Estimates, from a fitted model

# ML-estimated fundamental gap [eV]; ML-estimated thermal conductivity κ [W/(m K)]; ML-estimated characteristic Debye temperature [K]
gallium(III) hydride (GaH3) is 5.7 6.0 260
cesium hexabromobismuthate(III) (Cs3BiBr6) is 2.9 0.291 110
Li0.12Ag0.88GaSe2 is 1.9 0.73 200
KTaCdO4 (#63) is 3.9 1.91 330
ZrCdS3 is 2.1 1.72 260
Cu0.8Fe0.2O is 1.7 5.2 360
Ca0.9Ba2.1B2N4 is 3.2 2.16 320
CuGa0.7Cr0.3O2 is 2.7 3.91 450
Fe1.07Te0.4S0.6 is 0.68 2.84 240
Al2Cd3Sb2As2 is 1.0 1.99 210
RbSnAsS4 is 2.2 0.85 190
Na0.92K0.08Hg2IO2 is 2.5 0.72 150
FeSb2O6 is 1.3 12.6 510
CuInSe1.88Te0.12 is 1.0 3.39 220
CaLi4(LuO3)2 is 5.8 2.35 490
KCa0.0092GaBa0.0008O2 is 4.8 4.46 380
Sr0.2Hg0.8HCl is 4.0 0.54 140
CsNb2InS10 is 1.9 1.01 200
BaCd0.8Zn0.2F4 (#36) is 6.7 1.25 280
In2Bi3O7I is 2.5 1.24 240
BeS0.4Se0.6 is 3.9 41.6 510
KLaGeSe0.4S3.6 is 3.1 1.05 220
Ga1.98In0.02S3 is 3.0 2.46 310
Zn0.5Be0.5Se (#216) is 3.7 9.4 340
Si0.99Ge0.01S2O8 is 7.8 4.34 510
Ge0.3Si0.7H4 is 7.7 3.53 240
AgBr0.4Cl0.6 is 2.8 0.67 150
CsAl0.29W1.71O6 is 3.4 1.54 290
NaSrAs5O9 is 3.8 1.30 290
Ga2Fe3Si3O12 (#230) is 3.1 3.91 630
Zn0.87Ni0.13N3 (#204) is 3.7 3.20 340
La0.98Sm0.02PO4 is 8.0 4.11 480